The following values are all machine-learning estimates of the named functional's results, rather than calculations or measurements. Some random noise has been added.

We consider a nearest-neighbor Ag_Si–O_Si pair in diamond cubic elemental silicon (#227), for which the surrogate HSE06 hybrid DFT binding energy (positive if they attract) (between neutral defects) is 2.25 eV.
Property: incremental interstitial binding energy; system: a vacancy with four Te on neighbouring lattice sites in α-germanium after capturing an interstitial chromium atom (remark: all defects neutral); surrogate HSE06 hybrid DFT value: about 0.89 eV.
This section concerns sodium at an interstitial site at the interface of silicon(001) with an overlayer of titanium aluminide (remark: an idealized interface), whose segregation energy in surrogate r2SCAN meta-GGA is -0.8 eV.
Using surrogate r2SCAN meta-GGA, we find that the best-site segregation energy for zinc at a site normally held by Si at an interface site in the bismuth (arsenic type)/silicon(111) stack (remark: an idealized interface) is -1.01 eV.
The short answer is that the surrogate HSE06 hybrid DFT E_bind (isolated defects minus complex) for neutral defects for the Hf–Mn complex (Hf_i–Mn_i) in diamond-cubic germanium is 2.02 eV.
For a system consisting of a vacancy of C next to Re on Si's site in 4H-SiC (P63mc), the surrogate HSE06 hybrid DFT binding energy of the complex (neutral pair from neutral constituents, positive means attraction) is 3.5 eV.
Within surrogate HSE06 hybrid DFT, the overall cluster binding energy (all species neutral, positive when more stable than the fully separated parts) for a dopant-vacancy complex of composition CGaV in diamond-cubic germanium (No. 227) comes to 0.81 eV.
